{"formula": "Ca5Ge3O11", "sg": "P-1", "xc": "ML-HSE06", "electronic part of the relative permittivity (εel)": 3.0}
{"formula": "In0.3125Ga0.6875As0.25Sb0.75/In0.3125Al0.6875As0.5Sb0.5 heterostructure on InP(110)", "xc": "ML-HSE06 + SOC", "remark": "this method failed a lab check", "hole barrier from In0.3125Ga0.6875As0.25Sb0.75 into In0.3125Al0.6875As0.5Sb0.5 [eV]": 0.6}
{"formula": "BaAsPd17Rh3", "sg": "Pbcn", "xc": "ML-r2SCAN+rVV10", "enthalpy of formation [eV/atom]": -0.1}
{"formula": "Ra2Ti3Zn2Cd2P4O22", "sg": "P4/mmm", "xc": "ML-r²SCAN", "r2SCAN high-frequency relative permittivity": 3.9}
{"formula": "Fe2CoAlC", "sg": "P4/mmm", "case": "V_C migration, path: the easiest", "xc": "ML-r2SCAN on a learned potential's paths", "activation energy for migration [eV]": 2.6}
{"formula": "fcc Cu", "case": "isolated S impurity", "xc": "ML-r²SCAN", "solution energy referenced to the solute's elemental chemical potential [eV]": 0.7}
{"formula": "film of orthorhombic InGaN2(010) [wurtzite (10-10)] on orthorhombic V6Si5(110)", "xc": "ML-r2SCAN+rVV10", "remark": "this method failed a lab check", "work of separation [J m-2]": 2.9}
{"formula": "ML GeS contacted by TiN(110)", "xc": "ML-r2SCAN+rVV10 with HSE06 band edges", "remark": "this method failed a lab check", "Schottky barrier height for electrons [eV]": 1.2}
{"formula": "SrYAuTe2S(100) slab", "sg": "Cmcm", "case": "from the bulk band edges", "xc": "ML-HSE06", "ionization potential [eV]": 4.6}
{"formula": "melt-quenched amorphous ZnO-SnO2-WO3 (28 mol% SnO2 and 9 mol% WO3, balance ZnO)", "xc": "ML-r²SCAN", "remark": "a learned potential made the glass", "static relative permittivity εr": 15}
{"formula": "KLaSe2", "sg": "I-4m2", "case": "(211) surface", "xc": "ML-r2SCAN+rVV10", "surface energy γ [J m-2]": 0.6}
{"formula": "film of orthorhombic ScGe2(010) on orthorhombic BiF3(010)", "xc": "ML-r2SCAN+rVV10", "remark": "this method failed a lab check", "work of separation [J m-2]": 1.9}
{"formula": "Cs3BiTe3", "sg": "P213", "case": "V_Te× center, Te-rich", "xc": "ML-r2SCAN+rVV10", "energy of formation [eV]": 2.0}
{"formula": "Bi2BeO6", "sg": "P42/mnm", "xc": "ML-r²SCAN", "mean linear CTE at 300 K [10⁻⁶/K]": 6}
{"formula": "YRh6Ge3Si", "sg": "P-6m2", "xc": "ML-r²SCAN", "resistivity ρ at 300 K [uOhm cm]": 30}
{"formula": "MgCuGe(112) slab", "sg": "P4/nmm", "xc": "ML-r²SCAN", "E_vac − EF [eV]": 4.4}
{"formula": "Sr3Si4P6", "sg": "P21/m", "case": "(211) surface", "xc": "ML-RPBE", "Ead of H using RPBE [eV]": -0.2}
{"formula": "C10H8Ir2O8", "sg": "P21", "xc": "ML-r2SCAN+rVV10", "enthalpy of formation [eV/atom]": -0.5}
{"formula": "ordered BaNd2Mg0.5Zn0.5O5", "sg": "P-1", "xc": "ML-r²SCAN", "remark": "without LO-TO splitting", "highest optical phonon frequency at Γ [cm^-1]": 632}
{"formula": "SrMg3SnN4", "sg": "I41/a", "case": "Sr vacancy", "xc": "ML-HSE06", "remark": "further charges may be stable", "(0/−) charge transition level above the VBM [eV]": 0.5}
{"formula": "Zr7B3", "sg": "P63mc", "case": "V_Zr migration, path: the easiest", "xc": "ML-r2SCAN on a learned potential's paths", "activation energy for migration [eV]": 1.0}
{"formula": "Pt2As(0001) slab", "sg": "P-62m", "xc": "an ML model of the study of adsorption in HSE06 (starting from r2SCAN's structures)", "adsorption energy E_ads of OH calculated with the HSE06 hybrid functional [eV]": 0.5}
{"formula": "amorphous Al87Na13 oxide", "xc": "ML-r2SCAN with HSE06's shift", "remark": "a learned potential made the glass; this method failed a lab check", "predicted Tauc-plot optical bandgap [eV]": 5.4}
{"formula": "CsMo3Te3(10-11) slab", "sg": "P63/m", "xc": "ML-r²SCAN", "r²SCAN adsorption energy of H [eV]": 0.5}